# Neural-network predictions for possibly hypothetical materials (not calculations)

We ran ML-r²SCAN+rVV10 on melt-quenched amorphous W<sub>0.58</sub>Hf<sub>0.36</sub>B<sub>0.06</sub>O<sub>2.55</sub> (remark: a learned potential made the glass) and found that its density (d) is 6.21 g/cm^3.
We ran ML-r²SCAN+rVV10 on melt-quenched amorphous Bi<sub>13</sub>S<sub>7</sub>Se<sub>80</sub> (remark: a learned potential made the glass) and found that its Young modulus is 14.2 GPa.
When melt-quenched amorphous Al<sub>0.47</sub>Hf<sub>0.28</sub>Si<sub>0.18</sub>Ge<sub>0.07</sub>O<sub>1.765</sub> is calculated with ML-r²SCAN+rVV10 (remark: a learned potential made the glass), the density (d) is 5.09 g/cm^3.
We ran ML-r²SCAN+rVV10 with HSE06 band edges on an orthorhombic WTe<sub>2</sub>(001)/cubic BaSe(100) stack (remark: this method failed a lab check) and found that its barrier height Φ<sub>Bn</sub> is 2.10 eV.
When Mn<sub>2</sub>CSO<sub>6</sub> (C2, no. 5) (at 300 kelvin) is calculated with ML-r²SCAN+U, the isotopically pure lattice thermal conductivity is 2.32 W/mK.
We ran ML-r2SCAN on Zr2Ti4P6Se27 (C2/c) and found that its optical permittivity ε<sub>opt</sub> is 7.69.
We ran ML-r2SCAN on La<sub>2</sub>RhGe<sub>3</sub> (Fmmm, no. 69) and found that its shear elastic modulus is 50 GPa.
When C9H3FMn2O6 (C2/c) is calculated with ML-r²SCAN+rVV10, the hole effective mass m<sub>p</sub>* is 22.6 m0.
When Ta<sub>3</sub>RhIr<sub>2</sub> (Fddd, no. 70) is calculated with ML-r2SCAN, the plasma frequency is 5.36 eV.
When a P dopant on a S site in silicon disulfide (P2<sub>1</sub>/c, no. 14) is calculated with ML-HSE06 (remark: further charges may be stable), the (−/0) charge transition level above the VBM is 2.20 eV.
When the (101) surface of CuAlAuSiRh4 (I-4) is calculated with ML-r²SCAN+rVV10, the surface formation energy is 2.27 J/m^2.
We ran ML-r²SCAN on a learned potential's paths on interstitial B diffusion in ScB<sub>3</sub> (P6<sub>3</sub>/mmc, no. 194) (path: the easiest) and found that its diffusion barrier is 0.67 eV.
We ran ML-r²SCAN with HSE06's shift on amorphous Al51Mg26Ba23 oxide (remark: a learned potential made the glass; this method failed a lab check) and found that its predicted Tauc band gap is 5.11 eV.
We ran ML-r2SCAN on thallium(I) orthovanadate (Pm, no. 6) (remark: without LO-TO splitting) and found that its top zone-centre optical mode is 817 cm⁻¹.
We ran ML-r²SCAN with HSE06 band edges on W<sub>2</sub>B in contact with β-Ga<sub>2</sub>O<sub>3</sub>(010) (remark: this method failed a lab check) and found that its barrier height Φ<sub>Bn</sub> is 0.43 eV.
When CaLaNb<sub>2</sub>O<sub>3</sub>N<sub>3</sub> (P1, no. 1) is calculated with ML-HSE06, the optical permittivity ε<sub>opt</sub> is 6.78.
When the largely disordered TcZr/Al<sub>2</sub>O<sub>3</sub> interface, with 2 interfacial O atoms per nm² is calculated with ML-r2SCAN (remark: a learned potential made the glass; this method failed a lab check), the metal gate effective work function is 3.66 eV.
We ran ML-r²SCAN+rVV10 with HSE06 band edges on Fm-3m BaSe(100) on Fm-3m NaCl(110) and found that its valence band offset of BaSe with respect to NaCl is 2.74 eV.
When an Al dopant on a Ti site in mercury titanate (C2/m, no. 12) (optimal growth conditions for forming the defect) is calculated with ML-r²SCAN with HSE06 band edges (remark: further charges may be stable), the formation energy with the Fermi level at midgap is 0.53 eV.
When amorphous B1O1.29P0.14 on 4H-SiC is calculated with ML-r²SCAN with hybrid band edges (remark: a learned potential made the glass; this method failed a lab check), the conduction band offset of B<sub>1</sub>O<sub>1.29</sub>P<sub>0.14</sub> with respect to 4H-SiC is 3.78 eV.
We ran ML-r2SCAN on the Sn<sub>6</sub>Ge<sub>7</sub>Te<sub>10</sub>S<sub>3</sub> (01-15) surface (R3, no. 146) (from the bulk band edges) and found that its ionisation energy is 4.57 eV.
When scandium niobate (P2/c, no. 13) is calculated with ML-HSE06, the optical permittivity ε<sub>opt</sub> is 4.56.
When double-layer NiTeSe<sub>4</sub> is calculated with ML-r²SCAN+rVV10 (remark: this method failed a lab check), the work of separation is 0.383 J/m^2.
When La<sub>2</sub>Pd<sub>3</sub>Ca<sub>4</sub>Ge (R32, no. 155) is calculated with ML-HSE06, the predicted band gap is 0.00 eV.
When ZrW<sub>2</sub> in contact with 6H-SiC(000-1) is calculated with ML-r2SCAN, the areal energy density of the interface is 0.59 J/m^2.
When PaAl<sub>3</sub>V<sub>2</sub>OsRu<sub>2</sub>O<sub>15</sub> (P-1, no. 2) is calculated with ML-r²SCAN+U, the hole effective mass m<sub>p</sub>* is 3.7 m0.
When amorphous Si32Sb9Ti9Sn50 is calculated with ML-r2SCAN (remark: a learned potential made the glass), the static relative permittivity ε<sub>r</sub> is 23.8.
When the rhombohedral GeTe(11-20)/ScS<sub>3</sub>(001) [P2<sub>1</sub>/m] heterojunction is calculated with ML-r²SCAN+rVV10 with HSE06 band edges, the valence band offset of GeTe with respect to ScS<sub>3</sub> is 1.48 eV.
We ran ML-r2SCAN on PN (I41md) and found that its predicted band gap is 1.28 eV.
When the Ca<sub>2</sub>Mg<sub>4</sub>Te<sub>3</sub>Se<sub>9</sub> (10-12) surface (P6<sub>3</sub>/mmc, no. 194) is calculated with ML-r²SCAN+rVV10, the surface formation energy is 0.52 J/m^2.
When the In<sub>0.8125</sub>Al<sub>0.125</sub>Ga<sub>0.0625</sub>As/In<sub>0.8125</sub>Al<sub>0.1875</sub>As heterojunction, coherently strained to (001)-oriented In<sub>0.25</sub>Ga<sub>0.75</sub>Sb is calculated with ML-HSE06 + spin-orbit coupling (remark: this method failed a lab check), the conduction band offset of In<sub>0.8125</sub>Al<sub>0.1875</sub>As with respect to In<sub>0.8125</sub>Al<sub>0.125</sub>Ga<sub>0.0625</sub>As is 0.10 eV.
When Sr<sub>3</sub>Pd<sub>2</sub>Cu<sub>2</sub>Ge<sub>4</sub> (Immm, no. 71) is calculated with ML-r2SCAN, the plasma frequency is 3.91 eV.